ML estimates for materials that may not exist.

ML-r²SCAN run on O5 Sn2 Ta1 Tl2 (P6̄) finished: formation energy per atom = -1.72 eV/atom
ML-r²SCAN run on Al4 Cu2 Nb1 Ti1 (P4mm) finished: predicted electronic band gap = 0.00 eV
ML-r2SCAN+rVV10 with HSE06 band edges run on vanadium tetrasulfide (111̄) on top of RbO(011), fit 2 finished: VBO (VS₄ relative to RbO) = -0.69 eV
ML-r2SCAN+rVV10 run on tetragonal hafnium oxide (101) covered by strontium selenide (100) (remark: this method failed a lab check) finished: work of interfacial separation = 0.68 J/m^2